Estimated by a model fitted to DFT

diamond cubic Si in Fd-3m, Sb-on-Si substitution with Ti substituting for Si as its nearest neighbour
functional: estimated HSE06
binding energy (positive if they attract) (between neutral defects): 0.18 eV

rutile TiO2, complex of the Ni_i defect and a single Cl interstitial at nearest-neighbour separation
functional: surrogate HSE06
charge-conserving binding energy for Cl_i(0) + Ni_i(+1) → Cl_i–Ni_i(+1): 0.24 eV

polar orthorhombic HfO2, Lu_Hf-Sc_Hf complex
functional: ML-HSE06
complex binding energy for total charge +2: 0.82 eV

bixbyite In2O3 in Ia-3, F at an O site next to a Si atom occupying an O site
functional: surrogate HSE06
binding energy, neutral complex from neutral partners: 0.88 eV

monoclinic ZrO2 in P21/c, Mg_Zr substitution next to an O interstitial
functional: estimated HSE06
binding energy of the neutral pair: 1.25 eV

cubic diamond (C), complex of an interstitial Co atom and Ag occupying one C site at nearest-neighbour separation
functional: ML-estimated HSE06
binding energy evaluated at mid-gap: 3.61 eV

C-type Sc2O3, C on Sc's site next to Ga on Sc's site
functional: estimated HSE06
binding energy of the complex formed via C_Sc(+2) + Ga_Sc(+1) → C_Sc–Ga_Sc(+3): 0.36 eV

bulk 2H-MoS2, germanium at a molybdenum site paired with substitutional rhenium on the molybdenum sublattice
functional: surrogate HSE06
binding energy of the neutral pair: 1.1 eV

fluorite CeO2, Ge_Ce-V_O pair
functional: ML-estimated HSE06
binding energy (positive if they attract) (Fermi level at mid-gap): 0.68 eV

hexagonal La2O3, F_O-P_O complex
functional: ML-HSE06
energy gain upon F_O(-1) + P_O(-1) → F_O–P_O(-2): 0.37 eV

2H-WSe2, Ca atom occupying a W site paired with a Li interstitial
functional: surrogate HSE06
binding energy (positive if they attract) (Fermi level at the valence band's top): 0.39 eV

wurtzite AlN in P63mc, interstitial Mn next to interstitial vanadium (V, which isn't a vacancy)
functional: estimated HSE06
binding energy E_b (energy released on pairing) for Fermi level in the middle of the gap: 0.71 eV

θ-Al2O3, Ni_Al-H_i pair
functional: ML-predicted HSE06
binding energy for E_F pinned at mid-gap: 1.18 eV

4H-SiC in P63mc, F substituting for C and substitutional Mg on the Si site on neighbouring sites
functional: ML-estimated HSE06
neutral-state association energy: 5.74 eV

rhombohedral LaAlO3, Sr-on-Al substitution paired with Cl at an interstitial site at nearest-neighbour distance
functional: ML-predicted HSE06
association energy for Sr_Al(0) + Cl_i(+1) → Sr_Al–Cl_i(+1): 0.84 eV

bulk hexagonal BN, Cl on N's site next to Sn on B's site
functional: ML-estimated HSE06
stabilization energy of the pair in Cl_N(+1) + Sn_B(-1) → Cl_N–Sn_B(0): 2.94 eV

wurtzite GaN, Te_N substitutional defect as a nearest neighbour of the N monovacancy
functional: estimated HSE06
charge-conserving binding energy for Te_N(+1) + v_N(-1) → Te_N–v_N(0): 1.75 eV

zinc-blende ZnS, Sc occupying one Zn site as a nearest neighbour of Se substituting for S
functional: estimated HSE06
binding energy (attraction positive) for Sc_Zn(-1) + Se_S(0) → Sc_Zn–Se_S(-1): 0.24 eV

zinc-blende CdTe, Cl_Te substitution next to a Li_i interstitial
functional: ML-estimated HSE06
binding energy (positive if they attract) (Cl_Te(+1) + Li_i(+1) + 2 e⁻ → Cl_Te–Li_i(0)): 0.04 eV

β-Ga2O3, nearest-neighbor pair of a Co atom at an interstitial site and B substituting for Ga
functional: ML-estimated HSE06
binding energy for E_F pinned at the host's own trapped hole's level: 0.4 eV

germanium, nearest-neighbour configuration of B occupying one Ge site and a single Ge interstitial
functional: ML-HSE06
reaction energy gain for B_Ge(-1) + Ge_i(0) → B_Ge–Ge_i(-1): 0.63 eV

zinc-blende InP, As at a site normally held by In adjacent to the Al_In substitutional defect
functional: estimated HSE06
Fermi-level-dependent binding energy at the conduction band's bottom: 0.07 eV

low quartz (SiO2), nearest-neighbor pair of a V_Si vacancy and substitutional Sn on the Si sublattice
functional: estimated HSE06
neutral-state association energy: 1.53 eV

rock-salt MgO, Na on Mg's site next to P on Mg's site
functional: ML-predicted HSE06
binding energy for E_F pinned at the conduction band's bottom: -0.3 eV